* Al0.8125Ga0.1875As/Al0.875Ga0.125As0.8125P0.1875 on GaAs(001): ML-HSE06 with spin–orbit coupling (remark: this method failed a lab check) conduction band step from Al$_{0.8125}$Ga$_{0.1875}$As to Al$_{0.875}$Ga$_{0.125}$As$_{0.8125}$P$_{0.1875}$ -0.13 eV
* β-Al$_{0.5}$Ga$_{1.5}$O$_3$/β-In$_{0.5}$Ga$_{1.5}$O$_3$ interface, (010) orientation, at the in-plane lattice constant of β-Al$_{1.25}$In$_{0.25}$Ga$_{0.5}$O$_3$: an ML model of a dielectric-dependent hybrid with spin–orbit coupling (remark: this method failed a lab check) conduction band step from β-Al$_{0.5}$Ga$_{1.5}$O$_3$ to β-In$_{0.5}$Ga$_{1.5}$O$_3$ -1.03 eV
* GaSe [P6$_3$/mmc, no. 194], fluorine at the selenium position: ML-r2SCAN+rVV10 with HSE06 band edges (remark: further charges may be stable) acceptor ionization energy (-/0) 0.85 eV
* YSe/Si(001) interface: ML-r2SCAN with HSE06 band edges (remark: this method failed a lab check) electron barrier height 0.47 eV
* C in W at 900 K: ML-r2SCAN free energy of grain boundary segregation -2.78 eV
* SrGeTeO6 [P312], N on Te's site: ML-HSE06 (remark: further charges may be stable) acceptor ionization energy (-/0) 2.38 eV
* Ni impurity in Ta at T = 850 K: ML-r2SCAN free energy of grain boundary segregation -1.30 eV
* Mn$_6$NaGe$_6$ [P6/mmm, no. 191]: ML-r2SCAN formation enthalpy -0.09 eV per atom
* Te in Ti at 600 K: ML-r2SCAN free energy of grain boundary segregation -0.45 eV
* amorphous As25S75: ML-r2SCAN+D3 (remark: a learned potential made the glass) energy of formation (E$_{form}$) 0.00 eV per atom
* NiAu$_2$F$_8$ [P2$_1$/c, no. 14]: ML-r2SCAN+U (remark: without LO-TO splitting) highest-frequency Γ mode without LO–TO splitting 641 cm-1
* MgPd$_3$B [Pm$\bar{3}$m, no. 221], (1 1 0) slab: ML-r2SCAN surface energy 1.38 J/m^2
* YAl7Zn8Rh8O32 [C2/c]: ML-r2SCAN lattice contribution to the thermal conductivity at 300 K (directional average, single isotope per element, r2SCAN + BTE) 19.2 W/m-K
* ZnTe [P63mc], Te vacancy: ML-DD-RSH-CAM (remark: further charges may be stable) E(0/+) - E$_{VBM}$ 1.17 eV
* Ta$_2$Mn$_2$Cd$_3$N$_7$ [I$\bar{4}$, no. 82]: ML-r2SCAN formation enthalpy -0.50 eV per atom
* monolayer PtS2 on Cd(0001): ML-r2SCAN+rVV10 work of adhesion W$_{adh}$ for rigid separation 0.58 J/m^2
* Cs$_3$Li$_2$Ta$_2$AgO$_8$ [Pc, no. 7]: ML-r2SCAN electron effective mass m* 0.80 mₑ
* BaCa$_{14}$Pd$_2$Pb$_7$I$_{24}$ [Pmmm, no. 47]: ML-r2SCAN+rVV10 rigidity modulus 12.5 GPa
* LiY$_2$SbO$_6$ [Fdd2, no. 43], vacant antimony site: ML-HSE06 (remark: further charges may be stable) acceptor ionization energy (-/0) 2.06 eV
* Sr$_{16}$Zn$_3$AgSnSb$_3$ [Amm2, no. 38], (1 2 2) slab: ML-RPBE C adsorption energy (RPBE) 2.82 eV
* monolayer Bi2Te3 on Sb(01-12): ML-r2SCAN+rVV10 work of adhesion W$_{adh}$ for rigid separation 0.34 J/m^2
* AmPd$_4$Pt$_3$ [Fmm2, no. 42]: ML-r2SCAN formation enthalpy -0.41 eV per atom
* K$_3$Rb$_3$Al$_2$F$_{12}$ [Fm$\bar{3}$m, no. 225]: ML-r2SCAN+U and HSE06 static dielectric constant 6.15
* interface between Al$_3$Zr and a-Al$_2$O$_3$: ML-r2SCAN (remark: a learned potential made the glass) work of adhesion W$_{ad}$ for rigid separation 1.51 J/m^2